Estimates, from a fitted model

Columns: ML-estimated bulk modulus B [GPa]; ML-estimated Debye θ [kelvins]; ML-estimated volume per atom [Å³]
In6MoO12 [R-3], 170, 415, 12.17
BaB₃H₇O₉, 31.2, 356, 9.55
SrReH₉, 26.5, 317, 9.66
H₀.₀₅Pr₀.₉₅Pt, 98, 184, 23.0
Mn₃.₆Ga₀.₄, 113, 424, 12.93
Y₀.₂₅Er₀.₇₅Cu, 74, 246, 20.6
Cr₂Al₀.₉₅Rh₀.₀₅C, 154, 641, 11.28
Mo₃Sb₄.₄Te₂.₆, 100, 273, 23.0
Ca₀.₄La₀.₆MnO₃ [Pnma, #62], 151, 500, 11.41
Fe₆Sn₅B₂, 129, 360, 14.37
SBr₀.₂₅Cl₀.₇₅, 7.9, 139, 28.0
Rb₂Ba(CO₃)₂, 35.0, 232, 16.54
TaNbCr₁.₄S₀.₆O₈, 115, 462, 12.69
Sr₃N, 21.7, 158, 36.8
NaSc(PbO₃)₂, 122, 374, 12.99
LiInFe₄O₈, 164, 516, 10.92